Surrogate-model predictions

## SiGe, ordered as zinc blende (the real alloy is random), first-neighbour pair formed by S at a site normally held by Ge and one Re atom in place of a host Si atom
surrogate HSE06 results
energy gain upon Re_Si(0) + S_Ge(+2) → Re_Si–S_Ge(+2): 0.8 eV

## β-Ga2O3, Al occupying one Ga site paired with the C_i defect at nearest-neighbour distance
ML-predicted HSE06 results
binding energy (positive if they attract) (Al_Ga(0) + C_i(+2) → Al_Ga–C_i(+2)): 0.07 eV

## α-Al2O3, C on O's site next to Sn on Al's site
ML-HSE06 results
binding energy at E_F = the conduction band's bottom: 0.07 eV

## 4H-SiC, In_Si-F_i pair
ML-predicted HSE06 results
energy released by the reaction In_Si(-1) + F_i(-1) → In_Si–F_i(-2): -0.19 eV

## monoclinic HfO2, one Ta atom in place of a host Hf atom next to an interstitial C atom
ML-predicted HSE06 results
binding energy (positive if they attract) (between neutral defects): 1.69 eV

## hexagonal GaN, extra F atom between lattice sites with C occupying one Ga site as its nearest neighbour
ML-estimated HSE06 results
fixed-charge binding energy for C_Ga(+1) + F_i(0) → C_Ga–F_i(+1): 1.74 eV

## sinoite (Si2N2O), interstitial Ni beside O substituting for N
estimated HSE06 results
defect-pair binding energy for O_N(+1) + Ni_i(0) → O_N–Ni_i(+1): 0.59 eV

## wurtzite AlN, Zn_Al substitution paired with substitutional zinc on the aluminum sublattice
ML-HSE06 results
energy lowering upon pairing, Zn_Al(-1) + Zn_Al(-1) → Zn_Al–Zn_Al(-2): -0.6 eV

## 2H-MoS2, complex of a Be atom at an interstitial site and interstitial Na
ML-HSE06 results
Fermi-level-dependent binding energy at mid-gap: -0.37 eV

## diamond, F interstitial beside a Te atom occupying a C site
ML-predicted HSE06 results
binding energy of the complex formed via Te_C(+2) + F_i(-1) → Te_C–F_i(+1): 2.61 eV

## litharge-type SnO, Re-on-Sn substitution directly beside an extra Co atom between lattice sites
ML-HSE06 results
defect-pair binding energy for Re_Sn(+2) + Co_i(+1) → Re_Sn–Co_i(+3): -0.36 eV

## rutile GeO2 (P42/mnm), nearest-neighbor pair of a vacancy on the Ge site and Zr on the Ge site
estimated HSE06 results
binding energy for Zr_Ge(0) + v_Ge(0) → Zr_Ge–v_Ge(0): 0.68 eV

## InGaZnO4 (P2/m), 1NN complex of one Y atom in place of a host Ga atom with the Fe-on-Ga substitution, an ordered alloy
ML-estimated HSE06 results
equilibrium binding energy at the valence band's top: 0.15 eV

## wurtzite ZnO, nearest-neighbour pair of a single Ag atom replacing Zn and the O monovacancy
surrogate HSE06 results
equilibrium binding energy at mid-gap: 1.71 eV

## zinc-blende GaAs, substitutional Sr on the Ga site adjacent to the Be-on-Ga substitution
ML-HSE06 results
binding energy evaluated at mid-gap: -0.05 eV

## β-Si3N4, Ge on Si's site next to Zr on Si's site
ML-HSE06 results
complex binding energy for total charge -2: 0.65 eV

## zinc-blende ZnSe, interstitial H beside substitutional Zr on the Zn sublattice
ML-HSE06 results
energy released by the reaction Zr_Zn(+2) + H_i(-1) → Zr_Zn–H_i(+1): 1.49 eV

## c-Si, As on Si's site next to interstitial Cu
ML-estimated HSE06 results
binding energy (positive if they attract) (As_Si(+1) + Cu_i(+1) → As_Si–Cu_i(+2)): -0.42 eV

## zinc-blende ZnS (F-43m), In on Zn's site next to N on S's site
ML-predicted HSE06 results
binding energy with pair and constituents neutral: 3.79 eV

## bixbyite Y2O3, Nb on Y's site next to Sr on Y's site
ML-HSE06 results
binding energy (positive if they attract) (Nb_Y(+1) + Sr_Y(-1) → Nb_Y–Sr_Y(0)): 0.45 eV

## alpha-quartz SiO2 (P3221), Lu substituting for Si as a nearest neighbour of an extra F atom between lattice sites
surrogate HSE06 results
binding energy of the complex formed via Lu_Si(0) + F_i(0) → Lu_Si–F_i(0): 1.63 eV

## zinc-blende InP, nearest-neighbor pair of an extra, interstitial Na atom and Y substituting for In
surrogate HSE06 results
binding energy (positive if they attract) (Fermi level at the conduction band's bottom): 0.04 eV

## Hf0.5Zr0.5O2 in hafnia's polar orthorhombic form, with Hf and Zr in alternate (001) planes, Fe interstitial beside Be in place of one Zr atom
estimated HSE06 results
complex binding energy for total charge -1: 1.54 eV

## zinc-blende GaSb, single F atom replacing Sb and a vacant Sb site side by side
surrogate HSE06 results
binding energy (Fermi level at mid-gap): 0.88 eV